Surrogate-model predictions

Formula  System  Theory  Remark  Result
4H-SiC  Be_C-F_i pair  surrogate HSE06  shallow levels aren't counted  E(-1/-3) − E_VBM 2.68 eV
monoclinic HfO2  Cu in place of one Hf atom paired with a Ta_Hf substitution  surrogate HSE06  shallow levels aren't counted  +1/0 transition level relative to the CBM (downward) 4.96 eV
θ-Al2O3  Sb_int in the +1 charge state  ML-HSE06  -  long-range migration barrier 0.48 eV